Estimated by a model fitted to DFT

## monoclinic HfO2, Na-on-Hf substitution with an extra Cu atom between lattice sites as its nearest neighbour
ML-HSE06 results
fixed-charge binding energy for Na_Hf(-3) + Cu_i(-1) → Na_Hf–Cu_i(-4): 0.05 eV